Wherever a method is named below, the value is a machine-learned estimate of what it would give, not a calculation or measurement. Some random noise has been added.

The ML-estimated r2SCAN data give the energy of segregation (dopant at the optimal interface site minus dopant in the semiconductor) for tungsten at an interstitial site at the plane of contact between Zr5Ge3 (Mn5Si3 type) and Si(110) (remark: an idealized interface) as -1.9 eV.
Modelling a defect pair in monolayer WSe2 with the titanium adatom next to iron on the W sublattice (remark: all defects neutral) with ML-estimated HSE06, one finds that the pair binding energy is 3.6 eV.
For the Sc_i defect at an interface site in the LaIr5/Si(111) stack (remark: an idealized interface), the ML-estimated r2SCAN interfacial segregation energy is about -2.13 eV.
Q: What is the ML-estimated HSE06 E_bind for neutral defects (> 0 is attractive) for the Cl interstitial paired with an As vacancy in CuAu-I ordered In0.5Ga0.5As (ordered arrangement of the alloy atoms)? A: about 3.6 eV.
Next is P on Ge's site next to W on Ge's site in zinc-blende SiGe (F-43m, an ordered alloy), where ML-estimated HSE06 puts the pair binding energy for neutral pair from neutral constituents (energy released on pairing) at 1.5 eV.
The separation energy per unit area (after relaxation, impurity kept on the side that minimizes the energy) that ML-estimated r²SCAN+rVV10 assigns to the Pb(111)/B-ended TaB2(0001) interface with nitrogen at 5.4 atoms per nm² (remark: this method has passed no lab check, and failed one on pairs that react) is 1.21 J m⁻².
The incremental interstitial binding energy for an extra oxygen atom between lattice sites attached to a monovacancy with four Zn substituted in its first shell in diamond-cubic Ge (remark: all defects neutral), according to ML-estimated HSE06, is about 3.10 eV.
The entry for Li on Zr's site next to interstitial Cr in monoclinic ZrO2 (P21/c) records the ML-estimated HSE06 E$_{b}$ (> 0 is attractive) for neutral pair from neutral constituents as 7.5 eV.
We report the ML-estimated r²SCAN+rVV10 relaxed separation work (lower of the values for leaving the impurity on the film or on the substrate) for baddeleyite-type HfO2(111) covered first with 1/3 ML of hydrogen and then with Hf(0001) (remark: this method failed a lab check: a work of adhesion's change between two substrates) as 1.8 J m⁻².
ML-estimated r2SCAN predicts the bulk-to-interface segregation energy for a single nitrogen atom replacing Ge at the Ge(110) face beneath a layer of LaCu2 (remark: an idealized interface) to be -1.6 eV.
The ML-estimated r²SCAN+rVV10 result for the work of separation (relaxed separated slabs minus the joined interface, per unit area, with the impurity on its preferred side) of an interface holding oxygen at a coverage of 0.58 ML between Sn(100) and Ta-ended Ta2N(0001) (remark: this method has passed no lab check, and failed one on pairs that react) is 1.39 J m⁻².
Next is Ga on Si's site next to La on Si's site in zinc-blende SiGe (F-43m, an ordered alloy), where ML-estimated HSE06 puts the binding energy of the complex for neutral pair from neutral constituents (positive if bound) at 0.6 eV.
Note on one carbon atom in place of a host Si atom at the interface between VN and Si(110) (remark: an idealized interface): interface segregation energy (lowest-energy interface site minus semiconductor bulk site) with ML-estimated r2SCAN is about -0.32 eV.
Checked the ML-estimated r²SCAN+rVV10 interfacial work of separation for Sn(100) on Hf-ended HfB2(0001) with nitrogen at a dose of 7.8e14 cm^-2 trapped beneath the film (remark: this method has passed no lab check, and failed one on pairs that react) and got 1.04 J m⁻².
